Neural-network predictions for materials that may not exist (not first-principles results):

Calculations on MoAl5As2O14 (space group P-1, #2) with ML-HSE06 yield an electronic part of the relative permittivity (ε_el) of 3.74.

Calculations on Cu2ZnSiOSe3 (space group P1) with ML-r²SCANh yield an electronic part of the relative permittivity (ε_el) of 6.42.

With ML-r²SCAN, we obtain for the (013) surface of Li7Ni5PPd3 (space group Amm2) a surface energy σ of 1.12 J/m^2.

Calculations on the (111) face of strontium aluminum tantalate (space group P4/mmm, #123) (from the bulk band edges) with ML-r²SCAN yield a valence band maximum below the vacuum level of 5.16 eV.

Calculations on the (103) face of Ga7Ag16YB8S32 (space group I-4, #82) with ML-r²SCAN+rVV10 yield a surface energy σ of 0.60 J/m^2.

Calculations on Sc3LaO6 (space group Ia-3, #206) with ML-r²SCAN yield an average linear thermal expansion coefficient at room temperature of 8.4 ×10⁻⁶ K⁻¹.

Calculations on CaZn2Fe21Co9Pd (space group I-4m2) with ML-r²SCAN yield an electrical resistivity at 300 K of 14.7 uOhm cm.

With ML-r²SCAN, we obtain for Ir6TiV (space group P-6m2, #187) a predicted VBM–CBM gap of 0.00 eV.

Calculations on SiRh3 (space group Pm-3m, #221) with ML-r²SCAN yield a predicted VBM–CBM gap of 0.00 eV.

With ML-r²SCAN, we obtain for Ag2HfGe2S2O11 (space group P-1, #2) a modulus of rigidity (G) of 18.9 GPa.

With ML-r²SCAN, we obtain for the Al–Cr antisite pair in AlIrCr (space group P-3m1, #164) (charge: 0) a site-exchange energy for two neighboring atoms of 0.60 eV.

With ML-r²SCAN+U, we obtain for LaCoCu2O5 (space group P-1, #2) a predicted VBM–CBM gap of 0.77 eV.

Calculations on the (01-14) surface of ErFeRh (space group P3221) with ML-r²SCAN yield an energy of oxygen adsorption with the regularized-restored SCAN (r²SCAN) functional of -2.53 eV.

With ML-r²SCAN, we obtain for glassy Lu0.82Al0.1Hf0.08O1.54 (remark: a learned potential made the glass) an ε(0) of 15.0.

With ML-r²SCAN, we obtain for Ti7MnAl24 (space group P4/mmm) a Drude plasma frequency of 3.13 eV.

Calculations on Ag on Zn's site in AgZn2GaTe4 (space group I-42m) with ML-HSE06 (remark: further charges may be stable) yield an ε(1-/0) − E_v of 0.06 eV.

Calculations on the C–N antisite pair in Ga5C3N (space group P63mc, #186) (charge: 0) with ML-r²SCAN yield a site-exchange energy for two neighboring atoms of -0.59 eV.

With ML-r²SCAN+rVV10, we obtain for glassy Hf0.42Na0.32B0.26O1.39 (remark: a learned potential made the glass) a formation energy E_f of -3.10 eV per atom.

With ML-r²SCAN+rVV10, we obtain for Pd2NbYSe5 (space group C2, #5) a Drude plasma frequency of 1.46 eV.

With ML-r²SCAN+U, we obtain for NiMgF4 (space group I41md, #109) a modulus of rigidity (G) of 48.6 GPa.

With ML-r²SCAN, we obtain for Li5La4Co2Ag8 (space group R3m) a modulus of rigidity (G) of 17.6 GPa.

Calculations on the Ge0.78125Si0.21875/Ge0.875Si0.125 interface grown on Si0.75Ge0.25(001) with ML-HSE06 with spin–orbit coupling (remark: this method failed a lab check) yield a valence band offset ΔE_v (positive if lower in Si0.125Ge0.875) of -0.10 eV.

Calculations on MnTb16P15 (space group Im-3m, #229) with ML-GGA-PBEsol yield a modulus of rigidity (G) of 59 GPa.

With ML-r²SCAN, we obtain for the (01-18) surface of CaZn2O3 (space group R-3m) a valence band maximum below the vacuum level of 4.59 eV.

Calculations on glassy silicon yttrium titanium oxynitride (Si0.69Y0.24Ti0.07O0.979N0.6) with ML-r²SCAN (remark: a learned potential made the glass) yield a predicted electronic gap counting tail states of 2.42 eV.

With ML-r²SCAN+rVV10 with HSE06 band edges, we obtain for cubic Li2S(111) on monoclinic AlNbO4(001) a valence band offset ΔE_v (positive if lower in AlNbO4) of 2.78 eV.

With ML-r²SCAN, we obtain for IrCu3Rb2F12 (space group R-3m, #166) a CBM effective mass of 11.5 m0.

With ML-r²SCAN, we obtain for NbCr2 on AlGaAs2(001) an interfacial energy of 0.80 J/m^2.

Calculations on Ga2Ru3Ti2 (space group I4/mmm, #139) with ML-r²SCAN yield a K_0 of 199 GPa.

Calculations on glassy silicon aluminum magnesium lanthanum oxynitride (Si0.53Al0.19Mg0.17La0.11O0.858N0.548) with ML-r²SCAN+rVV10 (remark: a learned potential made the glass) yield a density of 3.42 g cm⁻³.

With ML-r²SCAN, we obtain for Cu4O (space group Imma, #74) an electrical resistivity at 300 K of 23.8 uOhm cm.

With ML-HSE06 with spin-orbit coupling, we obtain for Li11Y9Te6As2S16 (space group P-1) a predicted VBM–CBM gap of 1.53 eV.